Estimates from a network trained on simulations for materials that may not exist (not first-principles results):

At the ML-DFT (r2SCAN) level, ordered In0.375Al0.625 (Cmcm, no. 63) shows a states at Fermi level of 0.408 per eV per atom. At the ML-r2SCAN+U level, CaCu(TiO3)2 (R-3) (at 300 K) shows a heat capacity weighted anharmonic linewidth percent of frequency of 3.15. According to ML-r2SCAN shifted to the HSE06 gap, Ir1 Mg2 O6 Zn1 (R3, no. 146) has a refractive index at 589 nm (along c) of 3.39. At the ML-r2SCAN, of the electrons alone, at long wavelengths level, Ag6 Mo1 O9 Se3 (Pc, no. 7) shows a refractive index of 2.41. At the ML-DFT (r2SCAN) level, BaLaMg2Ga2Si2Ag2 (R3m) shows an elastic constant (C33) of 100 GPa. At the ML-DFT (r2SCAN) level, Ra8Hg2BiAs2Pd3 (Pmma) shows a Young's modulus of 34.2 GPa. At the ML-r2SCAN+U level, Cr2ZrO7 (I41/amd) shows an interband ε2 (3 eV) of 1.76. At the ML-DFT (r2SCAN) level, Cr1 Ge2 S14 Y6 (P1, no. 1) shows a distance to the next valence band of its spin of 1.185 eV.